Output of a DFT surrogate for real and hypothetical materials.

Crystal, Space group, Functional, Remark, Result
Hg₂MgTe₃, Imm2, ML-r²SCAN+rVV10, -, ε(0) 15.4
PdMn₂Rb₂Cl₈, C2/m, ML-r²SCAN+rVV10, -, hole mass 6.5 m0
ReLu on top of amorphous hafnium silicate, -, ML-r2SCAN meta-GGA, a learned potential made the glass; this method failed a lab check, WF_eff 3.75 eV
ordered Cd₀.₂₅Mg₀.₇₅Te(001) slab, P-1, an ML model of the study of adsorption in HSE06 (starting from r²SCAN's structures), -, HSE06 adsorption energy of OH 0.99 eV